Surrogate-model predictions

- 3C-carborundum, vacancy-mediated W diffusion on the Si sublattice, net charge 0: surrogate HSE migration barrier 5.29 eV
- diamond cubic elemental silicon in Fd-3m, cubic, substitutional Pd complexed with substitutional Au: surrogate HSE binding energy (positive if they attract) (Au_Si(-1) + Pd_Si(-1) → Au_Si–Pd_Si(-2)) 1.37 eV
- cubic gallium(III) arsenide, substitutional In on the Ga site complexed with substitutional Br on the As site: estimated HSE (remark: shallow levels aren't counted) transition level above valence band (+2/0) 0.97 eV
- 2H-molybdenum(IV) sulfide, substitutional Nb on the Mo site complexed with substitutional Mg on the Mo site: ML-predicted HSE binding energy (positive if they attract) (Mg_Mo(-1) + Nb_Mo(-1) → Mg_Mo–Nb_Mo(-2)) -0.28 eV
- baddeleyite (zirconium oxide), substitutional Sc on the Zr site complexed with substitutional Mn on the Zr site: ML-estimated HSE binding energy (positive if they attract) (Mn_Zr(+1) + Sc_Zr(-1) → Mn_Zr–Sc_Zr(0)) 0.34 eV
- wurtzite gallium(III) nitride in P63mc, hexagonal, substitutional Hf on the Ga site complexed with substitutional Fe on the Ga site: surrogate HSE binding energy (positive if they attract) (Fe_Ga(0) + Hf_Ga(+1) → Fe_Ga–Hf_Ga(+1)) 0.09 eV
- 2H-tungsten(IV) selenide, substitutional Si on the W site complexed with substitutional C on the W site: estimated HSE binding energy (positive if they attract) (Fermi level at the valence band's top) 0.35 eV
- monoclinic hafnium dioxide, substitutional Sc on the Hf site complexed with substitutional Li on the Hf site: surrogate HSE binding energy (positive if they attract) (Li_Hf(0) + Sc_Hf(-1) → Li_Hf–Sc_Hf(-1)) 0.44 eV